monoclinic CaCoTePdO6 (space group P2_1/c) by ML-r2SCAN+U -> energy of zero-point lattice vibrations 65.8 meV/atom